Predictions of a model fitted to DFT for real and hypothetical materials (not first-principles results)

At the ML-r2SCAN on a learned potential's paths level, Ag vacancy hopping in Hf2Ag (I4/mmm, No. 139) (path: the easiest) shows a migration barrier of 0.8 eV.

At the ML-HSE06 on a learned potential's paths level, Ca vacancy hopping in Ca3Ta6O11 (C2, No. 5) (ion charge: 2, path: the easiest) shows a migration barrier of 1.0 eV.